Rough figures, taken from calculations and perturbed at random

When the B_Si-In_Si pair in diamond cubic Si (Fd-3m) is calculated with approximate HSE06, the -1/-2 thermodynamic level (from VBM) is 0.61 eV.
We ran approximate HSE06 on an interstitial H atom and Ge substituting for C on neighbouring sites in C (Fd-3m) (remark: Ge_C–H_i(0) is lower with its parts further apart) and found that its ε(+1/0) − E_V is 1.94 eV.
We ran approximate HSE06 on a complex of Al on the Zr site and substitutional Ta on the Zr sublattice in monoclinic ZrO2 and found that its (+1/0) level measured from the valence band maximum is 0.69 eV.
We ran approximate HSE06 on Cl on O's site in bixbyite Y2O3 and found that its thermodynamic 0/-1 level above the valence band is 5.35 eV.